Estimates for ideal, clean interfaces

* Ti₅Si₃ (10-11) grown on ZrGe (010): estimated r2SCAN+rVV10 work of separation 3.17 J m⁻²